Output of a DFT surrogate for materials that may not exist:

melt-quenched amorphous Mg–Si–Lu–O (21.5 at.% Mg, 14.9 at.% Si, 5 at.% Lu and 58.7 at.% O); ML-r2SCAN+rVV10 (remark: a learned potential made the glass); tensile modulus: 107 GPa
melt-quenched amorphous Zn–B–Nb–O (21.4 at.% Zn, 11.9 at.% B, 7.8 at.% Nb and 58.8 at.% O); ML-r2SCAN+rVV10 (remark: a learned potential made the glass); tensile modulus: 77 GPa
melt-quenched amorphous Ta–Ti–Hf–O (13.1 at.% Ta, 10.3 at.% Ti, 7.8 at.% Hf and 68.8 at.% O); ML-r2SCAN+rVV10 (remark: a learned potential made the glass); tensile modulus: 110 GPa
melt-quenched amorphous Ge–Sn–Zn–O (17.7 at.% Ge, 11.3 at.% Sn, 6.4 at.% Zn and 64.5 at.% O); ML-r2SCAN+rVV10 (remark: a learned potential made the glass); tensile modulus: 86 GPa